Estimated by a model fitted to DFT

crystal, method, remark, ideal work of separation [J/m^2]
cubic SrHg(100)/tetragonal VNi3(101) stack, surrogate r²SCAN+rVV10, -, 3
cubic MgSe(100)/cubic ZnGa2O4(100) stack, surrogate r²SCAN+rVV10, -, 1.2
hexagonal NbN(10-10)/rhombohedral MoB2(01-12) stack, surrogate r²SCAN+rVV10, -, 2.7
cubic SrTl(110)/hexagonal TaB2(0001) stack, surrogate r²SCAN+rVV10, -, 2.5
orthorhombic YGe(001)/fcc Ac(100) stack, surrogate r²SCAN+rVV10, -, 1.6
orthorhombic Pd2B(101)/hexagonal WN(0001) stack, surrogate r²SCAN+rVV10, -, 5
Cmcm Gd3NbO7(010) on I41/a SrMoO4(001), surrogate r²SCAN+rVV10, -, 1
hexagonal WS2(0001)/cubic SiC2N4(111) stack, surrogate r²SCAN+rVV10, -, 0.3
hexagonal Y5Ge3(0001)/fcc Co(111) stack, surrogate r²SCAN+rVV10, -, 2.9
Fd-3m SrPd2(100) on Pnma SrSnO3(010), surrogate r²SCAN+rVV10, this method failed a lab check: work of separation, 2.1
scheelite-type SrZnF4(001)/rock-salt TbN(100) stack, surrogate r²SCAN+rVV10, -, 1.1
rhombohedral Bi(0001)/hexagonal Hf5Ge3(10-11) stack, surrogate r²SCAN+rVV10, -, 1.5
orthorhombic Ti6Ge5(110)/cubic Fe(110) stack, surrogate r²SCAN+rVV10, -, 4.3
orthorhombic CrB(010)/fcc Al(110) stack, surrogate r²SCAN+rVV10, -, 4.1
Fm-3m K2Te(111) on I-42d CuAlSe2(103), surrogate r²SCAN+rVV10, -, 0.3
rock-salt InTe(111)/monoclinic Nb2O5(100) stack, surrogate r²SCAN+rVV10, this method failed a lab check: work of separation, 0.6